A fitted model's guesses.

Sn<sub>As</sub> in keutschite (Cu<sub>2</sub>AgAsS<sub>4</sub>) (in the growth limit that most favours this defect) was studied in ML-r2SCAN with HSE06 band edges (remark: further charges may be stable), where its defect formation enthalpy with the Fermi energy at midgap equals 0.44 eV.
NiIrGeSi2 in I4mm was studied in ML-DFT-r2SCAN, where its intraband plasma frequency equals 4.72 eV.
WMo<sub>2</sub>Mn<sub>2</sub>MgO<sub>12</sub> in P-1, No. 2 was studied in ML-HSE06+D3, where its estimated electronic band gap equals 2.86 eV.
Fe<sub>7</sub>GaK<sub>8</sub>Fr<sub>4</sub>O<sub>16</sub> in P-42m, No. 111 was studied in ML-r2SCAN+U, where its E<sub>f</sub> equals -1.65 eV/atom.